Compound  Method  Remark  VBO (film relative to the substrate) [eV]
film of SiSe2(010) [Ibam] on BeO(10-10) [P63mc]  ML-r2SCAN+rVV10 with HSE06 band edges  -  2.11
film of KZnF3(100) [Pm-3m] on AlGa3N4(010) [Cm] [wurtzite (11-20)]  ML-r2SCAN+rVV10 with HSE06 band edges  -  -2.68
film of SrMg2As2(10-11) [P-3m1] on OsAl2(001) [I4/mmm], fit 2  ML-r2SCAN+rVV10 with HSE06 band edges  -  -0.69
film of Ba2ZrO4(110) [I4/mmm] on HfO2(110) [Fm-3m]  ML-r2SCAN+rVV10 with HSE06 band edges  -  0.13
film of AlInAs2(001) [P-4m2] [zincblende (100)] on RbHoS2(10-11) [R-3m]  ML-r2SCAN+rVV10 with HSE06 band edges  4f levels left out  1.84
R-3m Ba3V2O8(01-12) on R-3m Ba3Nb2O8(01-12)  ML-r2SCAN+rVV10 with HSE06 band edges  -  0.07
film of Li2Se(110) [Fm-3m] on Si(100) [Fd-3m], fit 2  ML-r2SCAN+rVV10 with HSE06 band edges  -  -1.96
film of RbF(100) [Fm-3m] on As2Te3(100) [C2/m]  ML-r2SCAN+rVV10 with HSE06 band edges  -  -2.94